CdV4O9 (P4/n), (001) surface; ML-r²SCAN+U; tensile surface stress τ averaged over in-plane directions: 0.33 N/m
orthorhombic YNiIr (#74), (101) face; ML-r2SCAN meta-GGA; tensile surface stress τ averaged over in-plane directions: 3.02 N/m
Fe2Al4O9 (P-3c1), (10-11) surface; ML-r2SCAN meta-GGA; tensile surface stress τ averaged over in-plane directions: 0.27 N/m
monoclinic NiCo₂Se₆ (#12), (100) face; ML-r2SCAN meta-GGA; tensile surface stress τ averaged over in-plane directions: 0.63 N/m
orthorhombic AsCu₃S₃ (#19), (011) face; ML-r2SCAN meta-GGA; tensile surface stress τ averaged over in-plane directions: -0.28 N/m
orthorhombic HfSiO₄ (#65), (010) face; ML-r2SCAN meta-GGA; tensile surface stress τ averaged over in-plane directions: 1.90 N/m
hexagonal La₄Hf₅B₆C₅ (#187), (0001) face; ML-r2SCAN meta-GGA; tensile surface stress τ averaged over in-plane directions: 1.51 N/m
hexagonal Zn₄Ta₂S₉ (#176), (0001) face; ML-r2SCAN meta-GGA; tensile surface stress τ averaged over in-plane directions: -0.24 N/m
orthorhombic HfWCr (#74), (011) face; ML-r2SCAN meta-GGA; tensile surface stress τ averaged over in-plane directions: 2.07 N/m
monoclinic Y₅HfN₆ (#12), (010) face; ML-r2SCAN meta-GGA; tensile surface stress τ averaged over in-plane directions: 1.30 N/m
hexagonal HfMoC₂ (#194), (101̄0) face; ML-r2SCAN meta-GGA; tensile surface stress τ averaged over in-plane directions: 2.35 N/m
BaLa2HgS5 (I4/mcm), (112) surface; ML-r2SCAN meta-GGA; tensile surface stress τ averaged over in-plane directions: 0.26 N/m
LuFeSi (Pnma), (010) surface; ML-r2SCAN meta-GGA; tensile surface stress τ averaged over in-plane directions: 1.07 N/m
orthorhombic Mn₃As (#63), (010) face; ML-r2SCAN meta-GGA; tensile surface stress τ averaged over in-plane directions: 0.95 N/m
monoclinic Ba₂RhAu (#11), (130) face; ML-r2SCAN meta-GGA; tensile surface stress τ averaged over in-plane directions: 0.79 N/m
hexagonal HfZr₂N (#194), (0001) face; ML-r2SCAN meta-GGA; tensile surface stress τ averaged over in-plane directions: 1.39 N/m